Estimates from a network trained on simulations for real and hypothetical materials (not simulated directly)

CrTe2 [Fmm2] was studied in ML-r2SCAN+rVV10, where its ρλ figure of merit along the worst transport axis equals 81 ×10⁻¹⁶ Ω m².

Within ML-r2SCAN meta-GGA, orthorhombic Sc$_3$CuZn [Cmcm] is found to have a ρλ figure of merit along the worst transport axis of 39 ×10⁻¹⁶ Ω m².

orthorhombic Ca$_5$Sn$_2$ [Cccm] was studied in ML-r2SCAN meta-GGA, where its ρλ figure of merit along the worst transport axis equals 347 ×10⁻¹⁶ Ω m².

TaLi3C2 [P-3m1] was studied in ML-r2SCAN meta-GGA, where its ρλ figure of merit along the worst transport axis equals 154 ×10⁻¹⁶ Ω m².

U2AsC2 [P-3m1] was studied in ML-r2SCAN meta-GGA, where its ρλ figure of merit along the worst transport axis equals 48 ×10⁻¹⁶ Ω m².

tetragonal Fe$_8$Pd$_{14}$PtAu$_4$ [P4mm] was studied in ML-r2SCAN meta-GGA, where its ρλ figure of merit along the worst transport axis equals 18 ×10⁻¹⁶ Ω m².

Within ML-r2SCAN meta-GGA, monoclinic La$_4$ZnAl$_2$ [Cm] is found to have a ρλ figure of merit along the worst transport axis of 42 ×10⁻¹⁶ Ω m².

Y2Pt4GaAl [P-3m1] was studied in ML-r2SCAN meta-GGA, where its ρλ figure of merit along the worst transport axis equals 18 ×10⁻¹⁶ Ω m².

Within ML-r2SCAN+U, orthorhombic Pb$_2$FeO$_5$ [Cmcm] is found to have a ρλ figure of merit along the worst transport axis of 235 ×10⁻¹⁶ Ω m².

orthorhombic LaNiGe$_2$ [Cmcm] was studied in ML-r2SCAN meta-GGA, where its ρλ figure of merit along the worst transport axis equals 27 ×10⁻¹⁶ Ω m².

orthorhombic MgCd$_{17}$Pt$_3$Au$_7$ [Pbam] was studied in ML-r2SCAN meta-GGA, where its ρλ figure of merit along the worst transport axis equals 21 ×10⁻¹⁶ Ω m².

Within ML-r2SCAN meta-GGA, tetragonal Cr$_5$Cu [P4/mmm] is found to have a ρλ figure of merit along the worst transport axis of 55 ×10⁻¹⁶ Ω m².

orthorhombic Rh$_3$Cu$_2$As$_3$ [Cmcm] was studied in ML-r2SCAN meta-GGA, where its ρλ figure of merit along the worst transport axis equals 26 ×10⁻¹⁶ Ω m².

Ca2CuAu3As4 [P-4m2] was studied in ML-r2SCAN meta-GGA, where its ρλ figure of merit along the worst transport axis equals 49 ×10⁻¹⁶ Ω m².

La14In21Si8Ni5N28 [R-3m] was studied in ML-r2SCAN meta-GGA, where its ρλ figure of merit along the worst transport axis equals 320 ×10⁻¹⁶ Ω m².

hexagonal LuAg$_2$ [P6/mmm] was studied in ML-r2SCAN meta-GGA, where its ρλ figure of merit along the worst transport axis equals 14 ×10⁻¹⁶ Ω m².

monoclinic NdPt$_2$CuSn [C2] was studied in ML-r2SCAN meta-GGA, where its ρλ figure of merit along the worst transport axis equals 21 ×10⁻¹⁶ Ω m².

Within ML-r2SCAN meta-GGA, tetragonal ordered HfRhMnIn$_{0.5}$Al$_{0.5}$ [P$\bar{4}$m2] is found to have a ρλ figure of merit along the worst transport axis of 31 ×10⁻¹⁶ Ω m².

Within ML-r2SCAN meta-GGA, tetragonal YMgPt$_6$ [P4/mmm] is found to have a ρλ figure of merit along the worst transport axis of 11 ×10⁻¹⁶ Ω m².

Ba4Te12Pt3Rh2W6 [P3m1] was studied in ML-r2SCAN+rVV10, where its ρλ figure of merit along the worst transport axis equals 337 ×10⁻¹⁶ Ω m².

Within ML-r2SCAN meta-GGA, CdZn2 [C2221] is found to have a ρλ figure of merit along the worst transport axis of 18 ×10⁻¹⁶ Ω m².

Ti2SbTe4 [C2/m] was studied in ML-r2SCAN+rVV10, where its ρλ figure of merit along the worst transport axis equals 85 ×10⁻¹⁶ Ω m².

Within ML-r2SCAN meta-GGA, tetragonal ordered CGa$_{0.75}$Al$_{0.25}$ [P4/mmm] is found to have a ρλ figure of merit along the worst transport axis of 81 ×10⁻¹⁶ Ω m².

Sc9Al2Rh3O8 [Cmcm] was studied in ML-r2SCAN meta-GGA, where its ρλ figure of merit along the worst transport axis equals 174 ×10⁻¹⁶ Ω m².

Within ML-r2SCAN meta-GGA, rhombohedral Mn$_4$Ni$_8$Sr$_3$Si [R$\bar{3}$m] is found to have a ρλ figure of merit along the worst transport axis of 47 ×10⁻¹⁶ Ω m².

Within ML-r2SCAN meta-GGA, trigonal In$_2$Sb$_2$Te$_5$ [P$\bar{3}$m1] is found to have a ρλ figure of merit along the worst transport axis of 46 ×10⁻¹⁶ Ω m².

orthorhombic SrTiCu [Cmcm] was studied in ML-r2SCAN meta-GGA, where its ρλ figure of merit along the worst transport axis equals 66 ×10⁻¹⁶ Ω m².

LiPmSi [P21] was studied in ML-r2SCAN meta-GGA, where its ρλ figure of merit along the worst transport axis equals 283 ×10⁻¹⁶ Ω m².

TmRh6Si4 [P-6m2] was studied in ML-r2SCAN meta-GGA, where its ρλ figure of merit along the worst transport axis equals 24 ×10⁻¹⁶ Ω m².

tetragonal Al$_3$Ge$_5$ [P4/mmm] was studied in ML-r2SCAN meta-GGA, where its ρλ figure of merit along the worst transport axis equals 11 ×10⁻¹⁶ Ω m².

tetragonal Ti$_5$Ga$_2$Sn [I4/mmm] was studied in ML-r2SCAN meta-GGA, where its ρλ figure of merit along the worst transport axis equals 27 ×10⁻¹⁶ Ω m².

Sr2Pt2Zn [C2/c] was studied in ML-r2SCAN meta-GGA, where its ρλ figure of merit along the worst transport axis equals 39 ×10⁻¹⁶ Ω m².